Learned estimates of DFT results for materials that may not exist (not calculations):

formula	space group	system	functional	VBM depth below vacuum [eV]
Na₁₀Ti₄V₆Se₁₅O₁₀	P1̄, No. 2	(1 0 1) face, from the bulk band edges	ML-HSE06	5.38
Ca₂ZrSe₄	Pbam, No. 55	(0 4 1) face, from the bulk band edges	ML-HSE06	5.33
CsLiBr2	Cmcm	(130) surface, from the bulk band edges	ML-HSE06	6.65
Cd2ZnSi2O7	P-421m	(103) surface, from the bulk band edges	ML-r2SCAN	7.35